Estimated by a model fitted to DFT

Within surrogate hybrid DFT (HSE06), Sr_{Zr}–Ba_{Zr} in monoclinic ZrO₂ (space group P2₁/c) (remark: shallow levels aren't counted) is found to have a transition level (0/2-) above E_v of 1.59 eV.